Rough figures, taken from calculations and perturbed at random

1. h-BN (P63/mmc), Si on B's site next to Si on B's site: approximate HSE E_bind for Si_B× + Si_B• → (Si_B–Si_B)• (positive if bound) 0.49 eV
2. Cu2O (Pn-3m), N on O's site next to N on O's site: approximate HSE E_bind for N_O× + N_O× → (N_O–N_O)× (positive if bound) 0.07 eV
3. baddeleyite-type hafnium dioxide, Ta atom occupying a Hf lattice site neighboring an Al atom occupying a Hf lattice site: approximate HSE E_bind for n-type limit, E_F = E_c (positive if bound) 0.3 eV
4. alpha-quartz silicon dioxide (P3221), C atom occupying a Si lattice site neighboring a C atom occupying a Si lattice site: approximate HSE (remark: the host may rearrange around C_Si–C_Si(-2); some electrons of C_Si–C_Si(-2) may be the host's own; some electrons of C_Si(-2) may be the host's own; the host may rearrange around C_Si(-2)) E_bind for C_Si′′ + C_Si× → (C_Si–C_Si)′′ (positive if bound) 1.47 eV
5. zinc-blende ZnSe (F-43m), vacancy of Se next to a vacancy of Zn: approximate HSE E_bind for V_Se•• + V_Zn′ → (V_Se–V_Zn)• (positive if bound) 1.88 eV
6. cubic yttrium(III) oxide, N atom occupying an O lattice site neighboring an Al atom occupying an Y lattice site: approximate HSE E_bind for Al_Y× + N_O′ → (Al_Y–N_O)′ (positive if bound) 0.08 eV
7. hexagonal gallium(III) nitride, N interstitial neighboring a Si atom occupying a Ga lattice site: approximate HSE E_bind for Si_Ga• + N_i′ → (Si_Ga–N_i)× (positive if bound) 1.36 eV
8. monoclinic ZrO2 (P21/c), Si on Zr's site next to Ti on Zr's site: approximate HSE (remark: the host may rearrange around Si_Zr–Ti_Zr(+2)) E_bind for Si_Zr• + Ti_Zr• → (Si_Zr–Ti_Zr)•• (positive if bound) 0.46 eV
9. 4H-silicon carbide (P63mc), C interstitial neighboring a Ge atom occupying a Si lattice site: approximate HSE E_bind for neutral pair from neutral constituents (positive if bound) -0.19 eV
10. rutile titania, H at an interstitial site neighboring a Nb atom occupying a Ti lattice site: approximate HSE (remark: sensitive to the host's soft mode) E_bind for Nb_Ti× + H_i× → (Nb_Ti–H_i)× (positive if bound) 0.21 eV
11. HfZrO4 (Pc), La on Hf's site next to Y on Zr's site, an ordered alloy: approximate HSE E_bind for La_Hf′ + Y_Zr′ → (La_Hf–Y_Zr)′′ (positive if bound) -0.2 eV
12. B4 zinc(II) oxide, S atom occupying an O lattice site neighboring an Al atom occupying a Zn lattice site: approximate HSE E_bind for neutral pair from neutral constituents (positive if bound) -0.25 eV
13. wurtzite aluminum nitride (P63mc), Hf atom occupying an Al lattice site neighboring a Ge atom occupying an Al lattice site: approximate HSE E_bind for Ge_Al• + Hf_Al• → (Ge_Al–Hf_Al)•• (positive if bound) -0.75 eV
14. InGaZnO4 (P2/m), Li on Zn's site next to N on O's site, an ordered alloy: approximate HSE E_bind for Li_Zn′ + N_O× → (Li_Zn–N_O)′ (positive if bound) 0.23 eV
15. diamond cubic silicon (Fd-3m), Mn at an interstitial site neighboring Au at a substitutional site: approximate HSE E_bind for Au_Si× + Mn_i• → (Au_Si–Mn_i)• (positive if bound) 1.33 eV
16. zinc-blende SiGe, Sn atom occupying a Ge lattice site neighboring a C atom occupying a Si lattice site, ordered alloy: approximate HSE (remark: C_Si–Sn_Ge(0) can rearrange into a lower defect; C_Si(0) can rearrange into a lower defect; Sn_Ge(0) can rearrange into a lower defect) E_bind for E_F = E_v + E_g/2 (positive if bound) 0.33 eV